Surrogate-model predictions

Calculations on a film of SrHg (110) on Be (0001) with surrogate r2SCAN+rVV10 yield a work of separation of 1.9 J/m². With surrogate r2SCAN+rVV10, we obtain for a film of AgCu₂PS₄ (010) on Cu₂ZnSiS₄ (010) a work of separation of 0.8 J/m².